Machine-learning estimates, not calculations

We ran ML-predicted DFT-HSE06 on Si on Y's site next to interstitial C in cubic Y2O3 [Ia-3] (remark: shallow levels aren't counted) and found that its transition level below conduction band (+1/-1) is 2.11 eV. We ran estimated DFT-HSE06 on Sc on Ce's site next to Zn on Ce's site in ceria (CeO2) [Fm-3m] and found that its binding energy (positive if they attract) (Sc_Ce(+2) + Zn_Ce(0) → Sc_Ce–Zn_Ce(+2)) is 0.92 eV.